Estimates, from a fitted model

# ML-estimated melting temperature [K]; ML-estimated formation enthalpy [eV/atom]; ML-estimated polycrystalline bulk modulus [GPa]; ML-estimated thermal conductivity [W/m·K]; ML-estimated highest optical phonon frequency [cm⁻¹]
NiBi2O4 | 1300, -1.27, 66, 2.0, 640
CsSeCAs | 650, -0.23, 12.6, 1.1, 1400
SmZn2Cl7 | 700, -1.90, 23.3, 0.71, 330
Dy2Se3 | 1900, -2.10, 71, 1.5, 210
YPd | 1700, -0.86, 92, 48, 130
Ta3Fe | 2200, -0.07, 227, 17, 270
AlTe | 1200, -0.52, 27.9, 7.9, 410
hexagonal KAl2 [P63/mmc] | 910, -0.04, 36.8, 21, 330
Al2CF2 | 1600, -2.16, 114, 10, 760
orthorhombic PBr3I [Pnma] | 350, -0.38, 9.4, 0.79, 460
EuGeZnSe4 | 1200, -1.09, 38.3, 1.2, 280
monoclinic Sr3MoO6 [P21/c] | 2300, -2.86, 113, 2.0, 780
Ga3Bi7 | 470, -0.07, 43.4, 10, 140